Surrogate-model predictions

estimated r2SCAN+rVV10 predicts that the Ti2AlC(0001) [P63/mmc]/Ir(111) [Fm-3m] interface has an interfacial work of separation of 6.31 J/m².

estimated r2SCAN+rVV10 predicts that the Os(0001) [P63/mmc]/Ti(0001) [P63/mmc] interface has an interfacial work of separation of 6.22 J/m².

estimated r2SCAN+rVV10 predicts that the YH2(111) [Fm-3m]/AlInN2(010) [Pmc21] [wurtzite (10-10)] interface (remark: this method failed a lab check: work of separation) has an interfacial work of separation of 1.91 J/m².

estimated r2SCAN+rVV10 gives the LaMg2(110) [Fd-3m]/TiO2(110) [P42/mnm] interface (remark: this method failed a lab check: work of separation) an interfacial work of separation of 2.33 J/m².

estimated r2SCAN+rVV10 gives the PtIn2(111) [Fm-3m]/Al(110) [Fm-3m] interface an interfacial work of separation of 1.87 J/m².

estimated r2SCAN+rVV10 predicts that the Tm(10-10) [P63/mmc]/YRh2(100) [Fd-3m] interface has an interfacial work of separation of 3.72 J/m².

estimated r2SCAN+rVV10 gives the Fe(111) [Im-3m]/Th(100) [Fm-3m] interface an interfacial work of separation of 4.14 J/m².

estimated r2SCAN+rVV10 predicts that the ThTe(110) [Pm-3m]/Nd2O2Se(01-11) [P-3m1] interface (remark: this method failed a lab check: work of separation) has an interfacial work of separation of 1.2 J/m².

estimated r2SCAN+rVV10 gives Pm-3m LaMg(111) on Fm-3m Al(100) an interfacial work of separation of 2.04 J/m².

estimated r2SCAN+rVV10 gives the Dy(10-10) [P63/mmc]/Co2MnAl(100) [Fm-3m] interface an interfacial work of separation of 3.38 J/m².

estimated r2SCAN+rVV10 gives the PbS(111) [Fm-3m]/AgYTe2(101) [P-421m] interface an interfacial work of separation of 0.56 J/m².

estimated r2SCAN+rVV10 gives the Ni2Si(001) [Pnma]/TlI(010) [Cmcm] interface (remark: this method failed a lab check: work of separation) an interfacial work of separation of 0.9 J/m².